Every entry in this file is a machine-learned estimate of what the listed functional would return, not a calculated or measured result. Some random noise has been added.

Note that the ML-r2SCAN+rVV10 relaxed adhesion energy (work per area to split the interface, minimized over which surface keeps the impurity) for molybdenum disilicide-type MoSi2(001) covered first with an amount of Mg equivalent to 1.22 ML and then with Pb(111) (remark: this method has passed no lab check, and failed one on pairs that react) is 1.9 J/m².
Modelling NiAl(110) on CoSi2(111) (fluorite structure) with an amount of S equivalent to 0.44 ML trapped beneath the film (remark: not checked against measurements) with ML-r2SCAN, one finds that the work of separation is 0.18 J/m2.
In the ML-r2SCAN description of the CuZn(110)/ZrN(001) (rock salt structure) interface with N at 1/3 monolayer coverage (remark: not checked against measurements), the work of separation is about 1.8 J/m2.
Question: For Ag(111) in contact with C49-type TiSi2(001) across an interface containing H at an areal density of 10.5 nm^-2 (remark: this method has passed no lab check, and failed one on pairs that react), what is the work of adhesion (energy per area to part the interface into relaxed surfaces, leaving the impurity where the energy is lower) in ML-r2SCAN+rVV10? Answer: about 1.0 J/m².
Estimated relaxed work of separation for ZrSiO4(101) (zircon structure) covered first with 8.5 N atoms per square nanometre and then with Ni(111) (remark: not checked against measurements) (ML-r2SCAN): 0.9 J/m2.
System: the interface between Sb(0001) and monazite-type LaPO4(010) containing 13.9 atoms/nm² of Al (remark: this method failed a lab check: a work of adhesion's change between two substrates); functional: ML-r2SCAN+rVV10; work of separation (relaxed, with the impurity staying on whichever surface gives the lower energy): 0.7 J/m2.
When a layer of Ga(010) on a substrate of fluorite-type NiSi2(110) with 7.8 Cr atoms per square nanometre sandwiched between them (remark: not checked against measurements) is treated with ML-r2SCAN, the work of separation after relaxation is about 2.6 J/m².
